Properties predicted by machine learning for possibly hypothetical materials (not simulated directly)

K2GaRh5Mg2 (space group P4/mbm), neutral Mg vacancy (V_Mg), Mg-rich / ML-DFT-r2SCAN / defect formation energy: 2.55 eV
Mo2CrAgO8 (space group P-3m1), neutral Ag vacancy (V_Ag), Ag-rich / ML-r2SCAN+U / defect formation energy: 1.60 eV